Compound & Symmetry & Functional & Second-order elastic constant C$_{44}$ [GPa] \\
\hline
SnZr$_{3}$Ba$_{4}$O$_{12}$ & P-1, triclinic & ML-r²SCAN & 89.3 \\
Ta$_{2}$InN$_{2}$ & Cmc2$_{1}$, orthorhombic & ML-r²SCAN & 72.2 \\
CdCaSrSb$_{2}$ & Cmc2$_{1}$, orthorhombic & ML-r2SCAN+rVV10 & 20.6 \\
Pt$_{2}$Au$_{5}$V & P-4m2, tetragonal & ML-r²SCAN & 46.2 \\
La2Ni2Y & Immm & ML-r²SCAN & 12.2 \\
Y6U3Te5S10 & Cm & ML-r²SCAN & 28.8 \\
MoRh5Al4 & P4/mmm & ML-r²SCAN & 144.1 \\
Pr-Pd-Sn compound PrPdSn$_{3}$ & Cmmm & ML-r²SCAN & 38.5 \\
RuInCa$_{2}$O$_{6}$ & P2$_{1}$/c, monoclinic & ML-r²SCAN & 83.6 \\
AgZr$_{6}$Sb$_{2}$ & P-62m, hexagonal & ML-r²SCAN & 72.2 \\
Y3As2Ag9 & Immm & ML-r²SCAN & 28.6 \\
Li$_{6}$Ba$_{4}$Sb$_{2}$O$_{7}$ & Ima2, orthorhombic & ML-r2SCAN+rVV10 & 29.9 \\
Pt$_{3}$U$_{2}$ & C2/m, monoclinic & ML-r2SCAN+rVV10 & 48.9 \\
Pd$_{10}$Nb$_{3}$Mg$_{12}$Ca$_{3}$ & P-31m, trigonal & ML-r²SCAN & 25.6 \\
VCu$_{2}$B$_{2}$ & P4/mbm, tetragonal & ML-r²SCAN & 144.2 \\
Cu$_{4}$Ba & Cmcm, orthorhombic & ML-r²SCAN & 18.8 \\
Li$_{4}$YAgMo$_{5}$Au$_{2}$ & P31m & ML-r²SCAN & 40.3 \\
CuAuRh & Pmm2 & ML-r²SCAN & 59.5 \\
SmAgTe2 & P21/c & ML-r2SCAN+rVV10 & 27.0 \\
Ga$_{3}$Sm$_{4}$La$_{2}$Si$_{3}$ & Amm2, orthorhombic & ML-r²SCAN & 44.8 \\
Sc2MnGeSi & C2/m & ML-r²SCAN & 82.9 \\
C$_{10}$H$_{11}$CrSO$_{2}$ & P2$_{1}$/m, monoclinic & ML-r2SCAN+rVV10 & 5.6 \\
ZnEu$_{2}$Li & P4/mmm, tetragonal & ML-r2SCAN+rVV10 & 20.6 \\
AlCuCoTi & I-4m2, tetragonal & ML-r²SCAN & 118.1 \\